These calculated values have been blurred a little, so none is exact

Task: estimate the approximate hybrid DFT (HSE06) result for Al at the Ga position paired with Mg at the Ga position in hexagonal gallium nitride.
Answer: binding energy (positive = bound) for neutral pair from neutral constituents 0.17 eV

Task: estimate the approximate hybrid DFT (HSE06) result for Ge at the Al position paired with Zn at the Al position in α-alumina in No. 167.
Answer: binding energy (positive = bound) for (Ge_Al–Zn_Al)[+2] from Ge_Al[+1] + Zn_Al[+1] -0.17 eV

Task: estimate the approximate hybrid DFT (HSE06) result for a vacant Ge site paired with a H interstitial defect in alpha-quartz germanium dioxide (remark: v_Ge–H_i(-3) may not be converged; v_Ge–H_i can rearrange into a lower defect; v_Ge(-4) may not be converged; v_Ge can rearrange into a lower defect).
Answer: binding energy (positive = bound) for (Va_Ge–H_i)[-3] from Va_Ge[-4] + H_i[+1] 4.36 eV

Task: estimate the approximate hybrid DFT (HSE06) result for B at the Si position paired with Be at the Si position in 4H-silicon carbide.
Answer: binding energy (positive = bound) for neutral pair from neutral constituents 0.66 eV

Task: estimate the approximate hybrid DFT (HSE06) result for C at the O position paired with Fe at the Ga position in beta-gallium oxide in No. 12 (remark: the host may rearrange around C_O–Fe_Ga(+6); C_O–Fe_Ga(+6) may not be converged; C_O(+5) may not be converged).
Answer: binding energy (positive = bound) for (C_O–Fe_Ga)[+6] from C_O[+5] + Fe_Ga[+1] 2.15 eV

Task: estimate the approximate hybrid DFT (HSE06) result for C at the O position paired with La at the Hf position in HZO in No. 7 (alloy with ordered site occupancy).
Answer: binding energy (positive = bound) for (C_O–La_Hf)[-1] from C_O[0] + La_Hf[-1] 0.52 eV

Q: What does approximate hybrid DFT (HSE06) give for Si at the Sc position paired with a H interstitial defect in cubic scandium oxide in No. 206?
A: The binding energy (positive = bound) for neutral pair from neutral constituents is 4.17 eV.

Task: estimate the approximate hybrid DFT (HSE06) result for Sc at the Hf position paired with W at the Hf position in monoclinic hafnium oxide.
Answer: binding energy (positive = bound) for (Sc_Hf–W_Hf)[-2] from Sc_Hf[-1] + W_Hf[-1] -0.07 eV